Approximate values from a learned model (not first-principles results).

Crystal  Symmetry  Case  Functional  Remark  Charge-state -1 formation energy (E_F at the VB maximum) [eV]
SrMg2S3  P-3m1  point defect N_{S}, in the growth regime where the defect forms most readily  ML-r2SCAN with HSE06 band edges  further charges may be stable  3.51